Estimates, from a fitted model

# ML-estimated electron affinity [eV]; ML-estimated bulk modulus [GPa]; ML-estimated hardness H [GPa]
N8O = 3.77 8.2 1.09
RuS1.5Se0.4 = 4.39 178 15.9
La2Tl2Bi2Se9 = 4.01 38.7 1.19
Zn0.27Sn1.73N2 = 4.27 117 10.4
AsCuHgS3 = 4.13 44.6 1.45
cubic Ba0.02Ca0.98Se (Fm-3m) = 2.36 52 1.99
BaLa2Br2Cl6 = 2.38 34.3 1.04
EuFeCu2S4 = 4.65 69 2.28
Ga0.98In0.02N = 3.56 197 15.6
Rb4Cr2I9Cl = 4.07 12.3 0.78
AlIn2N3 = 4.03 155 10.4
K0.85Cs0.15Br = 0.65 14.7 0.089
Mg3As0.97P0.03 = 3.29 47.1 3.42
orthorhombic SnH5CN2Cl3 (Amm2) = 3.47 11.3 0.95